Machine-learning estimates, not calculations

Formula, Space group, Case, Method, Result
monoclinic HfO2, P21/c, Fe on Hf's site next to Ta on Hf's site, ML-predicted HSE06, fixed-charge binding energy (q = -1) 0.65 eV
wurtzite GaN, P63mc, Cd-on-Ga substitution directly beside Si substituting for N, estimated HSE06, binding energy (Fermi level at the conduction band's bottom) -0.56 eV
diamond cubic Si, Fd-3m, nearest-neighbour pair of substitutional S on the Si site and an interstitial Na atom, ML-estimated HSE06, fixed-charge binding energy for S_Si(0) + Na_i(+1) → S_Si–Na_i(+1) 0.68 eV
4H-SiC, -, strontium-on-silicon substitution next to a vanadium-on-silicon substitution, estimated HSE06 hybrid DFT, pair binding energy for (Sr_Si–vanadium_Si)′′′ formed from Sr_Si′′ + vanadium_Si′ (energy released on pairing) -0.67 eV